{"formula": "V4CrMn", "sg": "P4/mmm", "xc": "ML-r2SCAN", "Drude plasma energy ħΩ_p [eV]": 4.86}
{"formula": "rhombohedral La2Co5Y12", "sg": "R-3m", "xc": "ML-r2SCAN", "Drude plasma energy ħΩ_p [eV]": 1.54}
{"formula": "monoclinic Mg8Rh2O", "sg": "C2/m", "xc": "ML-r2SCAN", "Drude plasma energy ħΩ_p [eV]": 4.62}
{"formula": "monoclinic MoNiZn11", "sg": "C2/m", "xc": "ML-r2SCAN", "Drude plasma energy ħΩ_p [eV]": 3.66}
{"formula": "tetragonal La8PdGe5", "sg": "I-4", "xc": "ML-r2SCAN", "Drude plasma energy ħΩ_p [eV]": 0.75}
{"formula": "GdGa2Co3Ni", "sg": "P4/mnc", "xc": "ML-r2SCAN", "Drude plasma energy ħΩ_p [eV]": 2.87}
{"formula": "trigonal V4SbRu2Pt2", "sg": "P-3m1", "xc": "ML-r2SCAN", "Drude plasma energy ħΩ_p [eV]": 2.86}
{"formula": "Hf3Nb8Ga2B4P3", "sg": "P2/m", "xc": "ML-r2SCAN", "Drude plasma energy ħΩ_p [eV]": 2.70}
{"formula": "monoclinic Ca3Ga4Fe2Pd6C3", "sg": "P2/m", "xc": "ML-r2SCAN", "Drude plasma energy ħΩ_p [eV]": 2.38}
{"formula": "Sc2AgAu4Al", "sg": "R-3m", "xc": "ML-r2SCAN", "Drude plasma energy ħΩ_p [eV]": 4.94}
{"formula": "Y10Ni2Ir9Rh3", "sg": "P63/mmc", "xc": "ML-r2SCAN", "Drude plasma energy ħΩ_p [eV]": 2.16}
{"formula": "Y2FePt4Ge3", "sg": "P-4m2", "xc": "ML-r2SCAN", "Drude plasma energy ħΩ_p [eV]": 2.99}
{"formula": "tetragonal La2Ag4Ga3Sn", "sg": "P-4m2", "xc": "ML-r2SCAN", "Drude plasma energy ħΩ_p [eV]": 4.59}
{"formula": "tetragonal ScPt4MgGa2", "sg": "P4/mmm", "xc": "ML-r2SCAN", "Drude plasma energy ħΩ_p [eV]": 6.11}
{"formula": "La3Y9Sb4Rh2", "sg": "P-62m", "xc": "ML-r2SCAN+rVV10", "Drude plasma energy ħΩ_p [eV]": 1.89}
{"formula": "trigonal La4TlIn", "sg": "P-3m1", "xc": "ML-r2SCAN", "Drude plasma energy ħΩ_p [eV]": 2.59}
{"formula": "monoclinic La4Ni5Fe2", "sg": "P2/m", "xc": "ML-r2SCAN", "plasma energy ħω_p (r2SCAN) [eV]": 2.09}
{"formula": "Tm6Ta14Ge13B2", "sg": "R3m", "xc": "ML-r2SCAN", "Drude plasma energy ħΩ_p [eV]": 2.09}
{"formula": "tetragonal Zr5Hg3", "sg": "I4/mcm", "xc": "ML-r2SCAN", "Drude plasma energy ħΩ_p [eV]": 2.18}
{"formula": "tetragonal Zr2InGa2", "sg": "P4/mbm", "xc": "ML-r2SCAN", "Drude plasma energy ħΩ_p [eV]": 2.73}
{"formula": "cubic AlBPd6", "sg": "Fd-3m", "xc": "ML-r2SCAN", "Drude plasma energy ħΩ_p [eV]": 4.05}
{"formula": "orthorhombic TbRhAs", "sg": "Pnma", "xc": "ML-r2SCAN", "Drude plasma energy ħΩ_p [eV]": 3.15}
{"formula": "triclinic Ag5O4", "sg": "P-1", "xc": "ML-r2SCAN, from the Fermi surface", "direction-averaged plasma frequency [eV]": 1.94}
{"formula": "V2NbAl", "sg": "P-62m", "xc": "ML-r2SCAN", "Drude plasma energy ħΩ_p [eV]": 2.40}
{"formula": "trigonal Zn7Bi2C8", "sg": "P-3m1", "xc": "ML-r2SCAN", "Drude plasma energy ħΩ_p [eV]": 4.57}
{"formula": "tetragonal SrCa2Ga", "sg": "P4mm", "xc": "ML-r2SCAN", "Drude plasma energy ħΩ_p [eV]": 3.17}
{"formula": "orthorhombic WV2C", "sg": "Cmcm", "xc": "ML-r2SCAN", "plasma energy ħω_p (r2SCAN) [eV]": 3.90}
{"formula": "tetragonal VNiRh2", "sg": "P4/mmm", "xc": "ML-r2SCAN", "Drude plasma energy ħΩ_p [eV]": 4.57}
{"formula": "triclinic Ga2Si13", "sg": "P-1", "xc": "ML-r2SCAN", "Drude plasma energy ħΩ_p [eV]": 1.77}
{"formula": "rhombohedral Sc3Ni2Al7", "sg": "R-3m", "xc": "ML-r2SCAN", "Drude plasma energy ħΩ_p [eV]": 3.88}
{"formula": "triclinic ScCo2Zn2", "sg": "P-1", "xc": "ML-r2SCAN", "Drude plasma energy ħΩ_p [eV]": 2.72}
{"formula": "Zr2Sc3AlGe2Pd4", "sg": "Pmm2", "xc": "ML-r2SCAN", "Drude plasma energy ħΩ_p [eV]": 2.66}